| Compound | Symmetry | Case | Functional | Ionisation energy [eV] |
|---|---|---|---|---|
| magnesium tetraborate (MgB4O7) | Pmn21, orthorhombic | (1 1 0) facet, from the bulk band edges | ML-HSE06 | 8.39 |
| Y3Zn2AcS8(10-11) surface | R-3m, rhombohedral | from the bulk band edges | ML-r2SCAN | 5.01 |
| Ba3SiO(1 0 0) surface | Pnma, orthorhombic | from the bulk band edges | ML-r2SCAN+rVV10 | 1.75 |
| Sr5W2N7(0 1 0) surface | P-1, triclinic | from the bulk band edges | ML-r2SCAN | 1.93 |